Machine-learning estimates for materials that may not exist (not calculations):

compound  space group  theory  resistivity times mean free path along best axis [×10⁻¹⁶ Ω m²]
BaAcMg₂In₂Au  Pmmm, orthorhombic  ML-r2SCAN  19.0
LuPdSb  P6₃/mmc, hexagonal  ML-r2SCAN  39.0
Ba₃Sn₂  Immm, orthorhombic  ML-r2SCAN  127
Pd₆Pt₂Sb  P1̄, triclinic  ML-r2SCAN  10.6
MgRuIrP₂  P3₂21, trigonal  ML-r2SCAN  31.5
TiNiP  P6̄2m, hexagonal  ML-r2SCAN  18.0
Ce₂PTe  R3̄m, rhombohedral  ML-r2SCAN+rVV10  33.1
Hf5Ta5Si2Sn2Au2  I4/mcm  ML-r2SCAN  17.3